| compound | space group | case | method | remark | formation energy for EF in the middle of the band gap [eV] |
|---|---|---|---|---|---|
| CuZn3InS5 | P1 | Zn vacancy, in the growth that favours it most | ML-r2SCAN with HSE06 band edges | further charges may be stable | 0.74 |